formula & symmetry & system & functional & result \\
\hline
ZnCoCr4O8 & I-4m2 & at 300 K & ML-r2SCAN+U & lattice thermal conductivity without isotope scattering 45 W m-1 K-1 \\
Sr3InO4F & I4/mcm & for T = 300 K & ML-r²SCAN & lattice thermal conductivity without isotope scattering 1.50 W m-1 K-1 \\
Tl2TiSi3O9 & P63/m & - & ML-r²SCAN & isotopically pure average lattice thermal conductivity at 300 K (r2SCAN, BTE) 1.32 W m-1 K-1 \\
K3GaSe3 & P21/c & temperature: 300 & ML-r2SCAN+rVV10 & isotopically pure average lattice thermal conductivity at 300 K (r2SCAN, BTE) 0.42 W m-1 K-1 \\
ScTeI7 & C2/m & temperature: 300 & ML-r2SCAN+rVV10 & isotopically pure average lattice thermal conductivity at 300 K (r2SCAN, BTE) 0.45 W m-1 K-1 \\
ordered Ga0.75In1.25O3 & P1 & temperature: 300 & ML-r²SCAN & isotopically pure average lattice thermal conductivity at 300 K (r2SCAN, BTE) 8.1 W m-1 K-1 \\
cesium calcium tribromide (CsCaBr3) & Pm-3m & temperature: 300 & ML-r2SCAN+rVV10 & isotopically pure average lattice thermal conductivity at 300 K (r2SCAN, BTE) 0.63 W m-1 K-1 \\
C16H18N2O & P-1 & - & ML-r2SCAN+rVV10 & isotopically pure average lattice thermal conductivity at 300 K (r2SCAN, BTE) 1.68 W m-1 K-1 \\